Q: What does ML-r2SCAN+rVV10 give for monoclinic Rb3GdBr6 in C2, monoclinic?
A: The bulk elastic modulus is 12.9 GPa.

Task: estimate the ML-r2SCAN result for LaSi on N-terminated diamond(111).
Answer: interfacial energy σ 3.71 J m-2

Task: estimate the ML-HSE06 result for monoclinic Na3CeI6 in C2, monoclinic.
Answer: estimated band gap 4.07 eV

Q: What does ML-r2SCAN+rVV10 give for NiAl(110) on ReO3(110) (rhenium trioxide structure) (remark: this method failed a lab check)?
A: The interfacial cleavage energy is 1.31 J m-2.

Task: estimate the ML-r2SCAN+rVV10 with HSE06 band edges result for cubic Laves phase LuIr2(110) on top of M-fergusonite PrNbO4(010) (remark: this method failed a lab check; 4f levels left out).
Answer: n-type SBH 0.97 eV

Task: estimate the ML-r2SCAN+rVV10 on a learned potential's paths result for cobalt vacancy hopping in tetragonal Co2Sr2Bi2O in I4/mmm, tetragonal (ion charge: 2, path: the easiest).
Answer: migration barrier 1.20 eV

Q: What does ML-r2SCAN+rVV10 give for PtSbBr in P42/mmc?
A: The formation energy per atom is -0.42 eV atom⁻¹.

Task: estimate the ML-r2SCAN with HSE06 band edges result for a silicon dopant on a gallium site in Lu3Ga5O12 garnet (remark: further charges may be stable).
Answer: (+/0) thermodynamic transition level above the valence band edge 5.26 eV

Q: What does ML-HSE06 give for tetragonal KLaAsH in P4/nmm, tetragonal?
A: The estimated band gap is 1.26 eV.

Q: What does ML-r2SCAN give for hexagonal SrCaGa4 in P6/mmm, hexagonal?
A: The formation energy per atom is -0.58 eV atom⁻¹.

Q: What does ML-r2SCAN with HSE06's shift give for amorphous Ta-La-O-N (cation ratio Ta:La = 90:10, N/(N+O) = 0.5) (remark: a learned potential made the glass; this method failed a lab check)?
A: The estimated optical gap E_opt from Tauc extrapolation is 3.20 eV.

Task: estimate the ML model of a dielectric-dependent hybrid + spin-orbit coupling result for the SrZrO3–Bi0.5La0.5ScO3 heterointerface, strained to KTa0.25Nb0.75O3 (001) (remark: this method failed a lab check).
Answer: conduction band lineup (second layer measured from the first layer) -0.70 eV

Task: estimate the ML-HSE06 + spin-orbit coupling result for the GaP0.75As0.25–AlP0.4375As0.5625 heterointerface, strained to InAs (110) (remark: this method failed a lab check).
Answer: conduction band lineup (second layer measured from the first layer) 0.42 eV

Q: What does ML-r2SCAN give for amorphous Ni–Al–Cr (83 at.% Ni, 12 at.% Al and 5 at.% Cr) (remark: a learned potential made the glass; the modulus is about 15% above a fully relaxed glass's)?
A: The E-modulus is 127 GPa.

Task: estimate the ML-r2SCAN+rVV10 result for amorphous AlTaYOx (Al:Ta:Y = 59:22:19) (remark: a learned potential made the glass).
Answer: E-modulus 128 GPa

Task: estimate the ML-r2SCAN result for the (10-11) surface of RbCa2In7BiAu3 in P-3m1.
Answer: surface energy σ 0.52 J m-2

Task: estimate the ML-r2SCAN+rVV10 result for a two-layer Ta2CuSe4 slab (remark: this method failed a lab check).
Answer: reversible work of separation per unit interface area 0.390 J m-2

Task: estimate the ML-r2SCAN+rVV10 with HSE06 band edges result for a niobium dopant on a titanium site in rhombohedral titanium disulfide in R-3m, rhombohedral (Δμ at the growth limit of lowest defect ΔH_f) (remark: further charges may be stable).
Answer: E_form (E_F at midgap) 0.40 eV

Q: What does ML-r2SCAN+rVV10 with HSE06 band edges give for Fe(110) on CaF2(111) (fluorite structure)?
A: The n-type SBH is 3.43 eV.

Q: What does ML-r2SCAN+rVV10 with HSE06 band edges give for PdSe2 monolayer contacted by CoSi2(110) (remark: this method failed a lab check)?
A: The n-type SBH is 1.08 eV.

Task: estimate the ML-r2SCAN+rVV10 result for triclinic Rb6Si3Te5Pb2Se12 in P-1, triclinic (temperature: 300).
Answer: mean κ_lat at room temperature with no phonon–isotope scattering (r2SCAN phonon BTE) 0.271 W/m·K

Task: estimate the ML-r2SCAN result for La3YPd12 in P4/mmm.
Answer: estimated band gap 0.00 eV

Q: What does ML-r2SCAN+rVV10 give for hexagonal FeIn2SiSe6 in P6_3/mcm, hexagonal?
A: The estimated band gap is 0.39 eV.

Q: What does ML-r2SCAN give for the (1 0 0) facet of orthorhombic LiSc2ZrRu2Ir3Al2Si in Imm2, orthorhombic?
A: The surface energy σ is 2.09 J m-2.

Task: estimate the ML-r2SCAN+rVV10 with HSE06 band edges result for a Pt(001) coating on LaGaO3(010) (orthorhombic perovskite structure).
Answer: n-type SBH 3.30 eV

Q: What does ML-r2SCAN+rVV10 give for PC2IN3Cl3 in Cmcm?
A: The effective mass of holes is 4.7 m_0.

Q: What does ML-r2SCAN give for Ge(001) contacted by MnCoSi?
A: The interfacial energy σ is 2.48 J m-2.

Task: estimate the ML-DD-RSH-CAM result for hydrogen at an interstitial site in monoclinic Sr6Pd5S15 in C2, monoclinic (remark: further charges may be stable).
Answer: (0/-) thermodynamic transition level above the valence band edge 1.72 eV

Q: What does ML-r2SCAN+U give for trigonal FeMnWO6 in P-31c, trigonal?
A: The effective mass of holes is 2.19 m_0.

Task: estimate the ML-r2SCAN result for copper containing dissolved sulfur at 700 kelvin.
Answer: intergranular segregation free energy -0.96 eV

Q: What does ML-r2SCAN give for Mg-doped hcp-Co at 500 K?
A: The intergranular segregation free energy is -0.47 eV.

Q: What does ML-r2SCAN with HSE06's shift give for amorphous SiLaPOx (Si:La:P = 69:17:14) (remark: a learned potential made the glass; this method failed a lab check)?
A: The estimated optical gap E_opt from Tauc extrapolation is 6.72 eV.